Machine-learning estimates, not calculations

formula, theory, remark, result
InSe(0001) (P6_3/mmc)/RuAl2(001), ML-estimated r²SCAN+rVV10, -, ideal work of separation (W_sep) 0.62 J/m²
LuPd(100)/K2Te(110), ML-estimated r²SCAN+rVV10, this method failed a lab check: work of separation, ideal work of separation (W_sep) 0.79 J/m²
Mg2GeO4(110)/ScF3(110), ML-estimated r²SCAN+rVV10, -, ideal work of separation (W_sep) 2.55 J/m²
CaZn2P2(10-11)/ZnSiN2(100), ML-estimated r²SCAN+rVV10, -, ideal work of separation (W_sep) 1.21 J/m²
Al(111)/Ta2Si(101), ML-estimated r²SCAN+rVV10, -, ideal work of separation (W_sep) 3.45 J/m²
HfW2(110)/CuCl(110), ML-estimated r²SCAN+rVV10, this method failed a lab check: work of separation, ideal work of separation (W_sep) 2.7 J/m²
PtGe(001)/C-type Pr2O3(100), ML-estimated r²SCAN+rVV10, this method failed a lab check: work of separation, ideal work of separation (W_sep) 1.27 J/m²
BaGeF6(10-10)/Rb2PtCl6(100), ML-estimated r²SCAN+rVV10, -, ideal work of separation (W_sep) 0.44 J/m²
Ti2N(110)/Ti3Al(10-10), ML-estimated r²SCAN+rVV10, -, ideal work of separation (W_sep) 3.73 J/m²
SrPd5(11-21)/ZnV2O6(001), ML-estimated r²SCAN+rVV10, this method failed a lab check: work of separation, ideal work of separation (W_sep) 1.23 J/m²
Ir(111)/SiO2(001) (P4_12_12), ML-estimated r²SCAN+rVV10, this method failed a lab check: work of separation, ideal work of separation (W_sep) 1.84 J/m²
AgGaSe2(101)/Cu2O(110), ML-estimated r²SCAN+rVV10, -, ideal work of separation (W_sep) 1.01 J/m²
K3Sb(10-10)/CaCrO4(110), ML-estimated r²SCAN+rVV10, -, ideal work of separation (W_sep) 0.57 J/m²
Cs(100)/Cu3TaTe4(100), ML-estimated r²SCAN+rVV10, this method failed a lab check: work of separation, ideal work of separation (W_sep) 0.89 J/m²
Cr2AlC(0001)/AlP(111)A, ML-estimated r²SCAN+rVV10, this method failed a lab check: work of separation, ideal work of separation (W_sep) 3.2 J/m²
In2O3(100)/CaO(100), ML-estimated r²SCAN+rVV10, -, ideal work of separation (W_sep) 1.11 J/m²
WSe2(0001)/CaHBr(001), ML-estimated r²SCAN+rVV10, -, ideal work of separation (W_sep) 0.23 J/m²
YB12(111)/LaRu2(111), ML-estimated r²SCAN+rVV10, -, ideal work of separation (W_sep) 4.54 J/m²
P-3m1 HfTe2(0001) on I-42d MgSiAs2(110), ML-estimated r²SCAN+rVV10, this method failed a lab check: work of separation, ideal work of separation (W_sep) 0.22 J/m²
CuAu(101)/ZrC(001) interface, ML-estimated r²SCAN+rVV10, "this method has passed no lab check, and failed one on pairs that react", separation work 2.13 J/m²
PtO2(110)/Ar(111), ML-estimated r²SCAN+rVV10, -, ideal work of separation (W_sep) 0.18 J/m²
CuAl(10-1)/Pd2B(101), ML-estimated r²SCAN+rVV10, -, ideal work of separation (W_sep) 2.96 J/m²
SiC(110) (F-43m)/InGaZnO4(11-20), ML-estimated r²SCAN+rVV10, -, ideal work of separation (W_sep) 3.49 J/m²
SrGa4(103)/MnIr(110), ML-estimated r²SCAN+rVV10, -, ideal work of separation (W_sep) 2.96 J/m²